Machine-learning estimates, not calculations

formula & symmetry & case & theory & remark & result \\
\hline
zinc-blende GaP & F-43m & Mg on Ga's site next to interstitial C & surrogate DFT-HSE06 & shallow levels aren't counted & acceptor level (0/−) above E$_v$ 1.01 eV \\
α-Al2O3 & R-3c & P on Al's site next to Y on Al's site & estimated DFT-HSE06 & shallow levels aren't counted & transition level (0/2−) above E$_v$ 6.04 eV \\